Estimates, from a fitted model

For each compound: ML-estimated fundamental band gap [eV]; ML-estimated thermal conductivity k [W/mK]; ML-estimated bulk modulus [GPa]
MgSi2(TaO5)2 = 4.9 3.04 159
NbAgGe2O7 = 3.2 1.54 86
BiBrPbS2 = 1.5 0.56 36.2
GeP₀.₅₇As₀.₄₃ = 0.9 8.9 38.9
Bi₂SeS₂ = 0.56 1.02 43.2
MgGe₂As₂O₁₀ = 4.8 4.66 79
In₀.₉₁SbAsPb₀.₀₉S₄ = 1.8 0.78 26.0
K₆Al₂As₃P = 1.3 1.05 21.8
Sn₀.₀₃Ge₀.₉₇Te = 0.64 1.55 35.9
RbBr₀.₇₅F₀.₂₅ = 7.2 1.44 16.6
Li₅ReN₁.₆P₂.₄ = 1.7 3.57 54
Tl3TaTe4 = 1.2 0.378 19.6
Ba₃DyInS₆ = 2.9 0.74 52
InCuSnSe₄ = 1.1 1.80 35.6
Ba3BrGaSe4 = 2.9 0.71 34.4
Sb₂WS₆ = 1.4 1.92 28.8
Pr₀.₀₅La₁.₉₅O₃ = 5.4 2.60 113
Al0.55Ga0.45P = 2.4 30.7 88
Rb₂Hg₂Te₃ = 1.7 0.364 17.7
Ba₀.₉₃Nb₂Sn₀.₀₇O₆ = 3.4 1.76 108
Cr₀.₅Fe₀.₅F₃ = 3.1 3.97 24.1
AsP₀.₉Ca₀.₁ = 1.0 2.86 41.9
Tl₄Sb₂Ge₆As₂Hg₃S₂₀ = 2.1 0.456 24.7
Gd(AgS)₃ = 1.8 0.476 61
Fe₂Bi₂S₃O₁₅ = 2.3 2.64 65
Sb2SeOI2 = 1.7 0.81 20.5
Gd₀.₉₈Eu₀.₀₁Tb₀.₀₀₉Nd₀.₀₀₁AlO₃ = 7.1 5.6 198
KEuF₃ = 3.0 2.21 43.9
Rb₅TlSe₄ = 1.9 0.57 16.3
Ag₂Zn₃S₄ = 2.4 1.11 63
La0.08Ga0.92S = 2.5 2.42 45.2
CdPbO₂ = 2.1 2.51 66